Crystal	Space group	Method	Predicted electronic band gap [eV]
Zn2Al4TaBa3F27	C2/c	ML-HSE	7.57
Ba4RhO6	I4/mmm	ML-HSE	0.42
Cr12H16N6O20Zn	P-1	ML-HSE	2.71
Cd3KTe4Br5	P2	ML-HSE	1.87